Mg on diamond(001) by ML-r2SCAN with HSE06 band edges (remark: this method failed a lab check) => ΦBn 4.47 eV
Lu2O2(CO3) [C2/c] by ML-r2SCAN => conduction-band effective mass 1.24 m_0
monoclinic Cr₂GaRbO₈(001) surface [C2/m, monoclinic] by ML-r2SCAN => surface formation energy 0.27 J/m2
tetragonal FeTi₃As₂ [P4̄m2, tetragonal], V(Fe) migration, path: the easiest by ML-r2SCAN on a learned potential's paths => barrier height for migration 1.45 eV
orthorhombic NiIrTb(001) surface [Pnma, orthorhombic] by ML-r2SCAN => work function φ 3.34 eV
Lu₃Si₅ on top of AlGaSb₂(001) by ML-r2SCAN => specific interfacial energy 0.42 J/m2
monoclinic RhSb₁₈Te₉ [P2/m, monoclinic] by ML-r2SCAN+rVV10 => K0 35.8 GPa
tetragonal Zn₄Cd₃HgMg₈S₁₆ [I4̄m2, tetragonal] by an ML model of an optimally tuned hybrid with spin-orbit coupling => estimated band gap 3.80 eV
trigonal HgS [P3₂21, trigonal], S-site Te (Te(S)), at the chemical potential limit most favorable to the defect by ML-r2SCAN+rVV10 with HSE06 band edges (remark: further charges may be stable) => formation energy ΔEf with the Fermi level at the center of the bandgap 0.19 eV
ML phosphorene on an Ir(100) electrode by ML-r2SCAN+rVV10 with HSE06 band edges (remark: this method failed a lab check) => ΦBn 0.28 eV
orthorhombic Sn₂BaO₃ [Pnma, orthorhombic] by ML-G0W0 with spin-orbit coupling => estimated band gap 2.53 eV
amorphous Ta55Cu34Zr11 by ML-r2SCAN (remark: a learned potential made the glass) => density (d) 13.13 g/cm3
orthorhombic GaZnNTe(010) surface [Pna2₁, orthorhombic] by ML-r2SCAN+rVV10 => surface formation energy 0.62 J/m2
FeGe on top of CdS(0001) by ML-r2SCAN with HSE06 band edges (remark: this method failed a lab check) => ΦBn 0.25 eV
cubic PtSn₂Cd₄Mn₂O₁₄ [Fd3̄m, cubic], Sn/Cd site exchange, charge: 0 by ML-r2SCAN+U => formation energy of a close antisite pair 1.25 eV
film of Bi(0001) on N-ended antiperovskite-structured Ti₃AlN(111) by ML-r2SCAN+rVV10 (remark: this method failed a lab check) => work of separation 0.93 J/m2
In₅Sn₂Se₄ in bilayer form by ML-r2SCAN+rVV10 (remark: this method failed a lab check) => work of separation 0.363 J/m2
non-crystalline 68ZnO·32WO₃ by ML-r2SCAN+rVV10 (remark: a learned potential made the glass) => formation energy per atom -1.91 eV atom⁻¹
orthorhombic HfBa₂Se₄(111) surface [Pbam, orthorhombic] by ML-r2SCAN+rVV10 => ionisation energy 4.32 eV
In₀.₅₆₂₅Ga₀.₄₃₇₅As–In₀.₂₅Al₀.₂₅Ga₀.₅As₀.₃₁₂₅Sb₀.₆₈₇₅ heterointerface (substrate: InP(001)) by ML-HSE06 + spin-orbit coupling (remark: this method failed a lab check) => valence band offset ΔEv (positive if lower in the second layer) -0.57 eV
tetragonal CaMg₇O₈(102) surface [P4/mmm, tetragonal] by ML-r2SCAN => surface formation energy 1.07 J/m2
monoclinic NiHf₂As(101̄) surface [P2₁/m, monoclinic] by ML-r2SCAN+rVV10 => work function φ 3.89 eV
La2Lu2S5O14 [Imma] by ML-r2SCAN => conduction-band effective mass 4.2 m_0
trigonal Cd₂ThCaRaSb₄ [P3̄m1, trigonal], vacancy on the Cd sublattice (V(Cd)) by ML-r2SCAN+rVV10 with HSE06 band edges (remark: further charges may be stable) => transition level ε(−1/0) measured from the VBM 0.00 eV